Neural-network predictions (not calculations):

Fe₅₄Zr₂₃P₂₃ metallic glass (at.%); ML-DFT (r2SCAN) (remark: a learned potential made the glass); density 6.8 g/cm³
a-Ag₃₁Si₁₉S₅₀ (at.%); ML-r²SCAN+rVV10 (remark: a learned potential made the glass); density 4.4 g/cm³